Estimated by a model fitted to DFT

Formula & Theory & Remark & Work of separation [J/m²] \\
\hline
RuSb₂(101) (Pnnm) on a Ba₃In₂O₆(001) (I4/mmm) substrate & ML-predicted r2SCAN+rVV10 & - & 0.86 \\
Pm-3m Pd3Sn(111) on R3m Sb2TeSe2(0001) & ML-predicted r2SCAN+rVV10 & this method failed a lab check: work of separation & 0.87 \\
α-silicon nitride-type Si₃N₄(101̄0)/Mg(0001) interface & ML-predicted r2SCAN+rVV10 & this method failed its lab check & 2.25 \\
Fd-3m Y2Ti2O7(100) on Fd-3m Gd2Ti2O7(100) & ML-predicted r2SCAN+rVV10 & - & 1.71 \\
Li₃PO₄(010)/Ba(110) interface & ML-predicted r2SCAN+rVV10 & this method failed a lab check: a work of adhesion's change between two substrates & 0.48 \\
Immm RbO(013) on P4/nmm Bi2OS2(001) & ML-predicted r2SCAN+rVV10 & - & 0.2 \\
F-43m ZnSe(110) on Fm-3m Rb2TeCl6(110) & ML-predicted r2SCAN+rVV10 & - & 0.35 \\
P-6m2 NbN(10-10) on Pmmn Cu3Al(021) & ML-predicted r2SCAN+rVV10 & - & 1.96 \\
SrF₂(110) (Fm3̄m) on a BaO(100) (Fm3̄m) substrate & ML-predicted r2SCAN+rVV10 & - & 0.83 \\
TaS₂(0001) (P6₃/mmc) on a LaB₆(111) (Pm3̄m) substrate & ML-predicted r2SCAN+rVV10 & - & 1.07 \\
LuRh₂(111) (Fd3̄m) on a GaSb(111)A (F4̄3m) substrate & ML-predicted r2SCAN+rVV10 & this method failed a lab check: work of separation & 2.58 \\
Hf(0001) on NbN(001) (rock salt structure) & ML-predicted r2SCAN+rVV10 & this method has passed no lab check, and failed one on pairs that react & 3.14 \\
TmIn₃(110) (Pm3̄m) on a Pt₂Ge₃(100) (Pnma) substrate & ML-predicted r2SCAN+rVV10 & - & 2.52 \\
AgScSe₂(101̄4) (P3̄m1) on a MnSe(100) (Fm3̄m) substrate & ML-predicted r2SCAN+rVV10 & - & 0.84 \\
P63/mmc PdTe(10-10) on I-42d CaGeN2(001) & ML-predicted r2SCAN+rVV10 & this method failed a lab check: work of separation & 0.94 \\
NbIr₃(110) (Pm3̄m) on a Sr₃Sn₂O₇(100) (Cmcm) substrate & ML-predicted r2SCAN+rVV10 & this method failed a lab check: work of separation & 1.41 \\
Tl(101̄0) (P6₃/mmc) on a Hf₃Si₂(100) (P4/mbm) substrate & ML-predicted r2SCAN+rVV10 & - & 1.91 \\
Sb(0001) (R3̄m) on a MoP(101̄0) (P6̄m2) substrate & ML-predicted r2SCAN+rVV10 & - & 0.77 \\
ZrPtGe(001) (Pnma) on a Co₂B(101) (I4/mcm) substrate & ML-predicted r2SCAN+rVV10 & - & 3.86 \\
Hf(0001) on B2O3(01−11) (trigonal boria structure) & ML-predicted r2SCAN+rVV10 & this method failed a lab check: a work of adhesion's change between two substrates & 1.21 \\
Pm-3m ErMg(100) on Fm-3m Mg2Ge(110) & ML-predicted r2SCAN+rVV10 & this method failed a lab check: work of separation & 1.91 \\
NbSi₂(0001) (P6₂22) on an Al₂O₃(0001) (R3̄c) substrate & ML-predicted r2SCAN+rVV10 & this method failed a lab check: work of separation & 1.57 \\
Fm-3m Rh(100) on I4/mmm In(001) & ML-predicted r2SCAN+rVV10 & - & 3.33 \\
Pm-3m LaPd3(111) on Cmcm TiSi2(010) & ML-predicted r2SCAN+rVV10 & - & 2.85 \\